All results below come from a machine-learned surrogate that estimates what the named method would give; none is a calculation or measurement. Some random noise has been added.

Density functional theory with ML-estimated r2SCAN puts the interfacial work of separation for Ni(111) on MgGa2O4(001) (spinel structure) with Al at an areal density of 9.4 nm^-2 trapped beneath the film (remark: not checked against measurements) at 1.7 J/m².
The total cluster binding energy obtained with ML-estimated HSE06 for the vacancy-centred Sn4V cluster in silicon (remark: all defects neutral) is 3.2 eV.
If ML-estimated r2SCAN is used for the Nb_i defect at the TaB2 (AlB2 type)/SiGe(110) interface (remark: an idealized interface), the resulting segregation energy (negative when the best interface site is more stable than a site inside the semiconductor) is -2.3 eV.
Q: What is the ML-estimated r2SCAN+rVV10 relaxed work of separation (cost per unit area of detaching the film, with the impurity on the more favourable face) for the Bi(0001)-on-Al-ended 211 MAX-type V2AlC(0001) interface carrying S at 1.86 monolayer coverage (remark: this method has passed no lab check, and failed one on pairs that react)? A: about 0.45 J/m2.
When Se occupying one Ge site placed at the RhSi-on-Ge(001) interface (remark: an idealized interface) is treated with ML-estimated r2SCAN, the solute segregation energy (energy with the dopant at its preferred interface site less that with it in the semiconductor) is -1.5 eV.
Property: interface segregation energy; system: the YPb2 (relaxed from COD 1523371)/Si(111) interface with Mg on a host lattice site (remark: an idealized interface); ML-estimated r2SCAN value: about -1.8 eV.
Q: What is the ML-estimated r2SCAN segregation energy (final minus initial energy as the dopant leaves the semiconductor interior for the best interface site) for the NiGe/Si(110) interface with one Cu atom in an interstitial position (remark: an idealized interface)? A: -1.54 eV.
The bulk-to-interface segregation energy that ML-estimated r2SCAN assigns to the C interstitial where HfGa3 (relaxed from COD 1522705) meets Si(110) (remark: an idealized interface) is -2.3 eV.
With the ML-estimated r2SCAN+rVV10 functional, the work of separation (relaxed, with the impurity staying on whichever surface gives the lower energy) for the Pd(001)/baddeleyite-type HfO2(-111) interface with 1.3e15 atoms/cm² of Si (remark: this method failed a lab check: a work of adhesion's change between two substrates) works out to 1.4 J/m2.
Estimated binding energy for an extra Nb atom between lattice sites in the first coordination shell of an extra W atom between lattice sites in Si (Fd-3m) (remark: all defects neutral) (ML-estimated HSE06): about 1.12 eV.
Within ML-estimated r2SCAN, the relaxed separation work (lower of the values for leaving the impurity on the film or on the substrate) for the Co(0001)/LiF(001) (rock salt structure) interface after the addition of 1.3e15 N atoms per square centimetre (remark: not checked against measurements) comes to 0.06 J/m2.
Evaluating the association energy (energy released on pairing, with all species neutral) for O occupying one Se site and one Te atom in place of a host Se atom side by side in monolayer MoSe2 with ML-estimated HSE06 gives about 0.3 eV.
Entry for vanadium at an interstitial site at the interface of Ge(110) with an overlayer of Sb (arsenic type) (remark: an idealized interface): ML-estimated r2SCAN dopant segregation energy (positive if the dopant prefers the semiconductor interior to every interface site) = -0.8 eV.
